* Si₂Ge₂Te₃Se₃ (space group P2₁/m): ML-r²SCAN and HSE06 ε_inf 8.9
* C₄H₇InO₅ (space group Cmcm), neutral vacant indium site (Va_In), In-rich: ML-DFT (r2SCAN) formation enthalpy 7.99 eV
* Si₅Ge₅Pt₆Rh₆ (space group Pm3̄m): ML-DFT (r2SCAN) average linear thermal expansion coefficient at room temperature 11.6 ppm/K
* P63/mmc WS2(0001) on I-4 ZnGa2S4(100): ML-r²SCAN+rVV10 with HSE06 band edges hole barrier from WS₂ into ZnGa₂S₄ 2.60 eV
* NbRh3 on Si(001): ML-DFT (r2SCAN) interfacial energy -0.83 J/m²
* C₂₁H₁₅FO (space group C2): ML-r²SCAN+rVV10, averaged at 300 K direction-averaged hole mass 9.5 m_0
* amorphous magnesium silicon yttrium oxide (Mg₀.₅₆Si₀.₂₉Y₀.₁₅O₁.₃₆₅): ML-DFT (r2SCAN) (remark: a learned potential made the glass) predicted band gap (tail states included) 4.18 eV
* a-HfO₂ with an Y₃Au overlayer: ML-DFT (r2SCAN) (remark: a learned potential made the glass; this method failed a lab check) eWF 3.28 eV